crystal & symmetry & method & predicted Eg [eV] \\
\hline
Ba2MgSe3 & P-6 & ML-HSE06 & 2.71 \\